Estimated by a model fitted to DFT

We ran surrogate HSE06 on Sr(i) in the +2 charge state in α-Al2O3 and found that its diffusion barrier is 3.03 eV.

When a La atom occupying a Hf site paired with P at an O site in monoclinic HfO2 in P21/c is calculated with ML-HSE06 (remark: shallow levels aren't counted), the transition level above valence band (+6/+4) is 1.28 eV.

We ran estimated HSE06 on Zn substituting for Ga with Mn at a site normally held by Ga as its nearest neighbour in wurtzite GaN and found that its stabilization energy of the pair in Mn_Ga(0) + Zn_Ga(-1) → Mn_Ga–Zn_Ga(-1) is 0.2 eV.

When Mn interstitial in charge state +4 in crystalline InGaZnO4, with Ga and Zn ordered in rows is calculated with surrogate HSE06, the activation energy for migration is 1.38 eV.

When a carbon interstitial beside copper replacing a zirconium atom in Hf0.5Zr0.5O2 in hafnia's polar orthorhombic form, with Hf and Zr in alternate (001) planes is calculated with ML-HSE06, the pair binding energy at total charge +3 is 2.24 eV.

When Ga substituting for Si and one Cl atom in an interstitial position on neighbouring sites in diamond cubic Si in Fd-3m is calculated with surrogate HSE06, the reaction energy gain for Ga_Si(-1) + Cl_i(+1) → Ga_Si–Cl_i(0) is 0.76 eV.

We ran ML-predicted HSE06 on a Nb_Al substitution paired with tellurium on the nitrogen site in w-AlN and found that its binding energy (positive if they attract) (Fermi level at the conduction band's bottom) is 2.13 eV.

When the first-neighbour pair formed by Bi substituting for Si and a vacancy on the C sublattice in 4H-SiC is calculated with ML-predicted HSE06 (remark: shallow levels aren't counted), the E(-1/-2) − E_VBM is 2.94 eV.

We ran ML-estimated HSE06 on the 1NN complex of one S atom in place of a host O atom with H at an interstitial site in bixbyite In2O3 in Ia-3 (remark: shallow levels aren't counted) and found that its +7/+5 level relative to the VBM is 0.38 eV.

We ran estimated HSE06 on the F_i defect and one Sc atom in place of a host Ge atom on neighbouring sites in rutile GeO2 and found that its binding energy (positive if they attract) (Sc_Ge(-1) + F_i(0) → Sc_Ge–F_i(-1)) is 0.72 eV.

When Li at an interstitial site adjacent to one Cl atom in an interstitial position in diamond-cubic Ge in Fd-3m is calculated with ML-HSE06 (remark: shallow levels aren't counted), the location of ε(+1/0) above the valence band edge is 0.59 eV.

When the nearest-neighbour pair of Br at a site normally held by N and one Br atom in place of a host N atom in β-Si3N4 is calculated with ML-HSE06, the fixed-charge binding energy (q = +2) is 0.32 eV.

When C migration by the vacancy mechanism in ZrO2 in P42/nmc (tetragonal, on O's site, paired with a vacancy of O, charge 0) is calculated with estimated r2SCAN, the migration energy is 1.44 eV.

When Al on Ga's site next to Be on Ga's site in zinc-blende GaSb in F-43m is calculated with estimated HSE06, the binding energy (positive if they attract) (Al_Ga(0) + Be_Ga(-1) → Al_Ga–Be_Ga(-1)) is -0.02 eV.

When Lu occupying one B site immediately neighbouring a single Na atom replacing B in cubic BN is calculated with estimated HSE06, the binding energy for all-neutral constituents is 1.62 eV.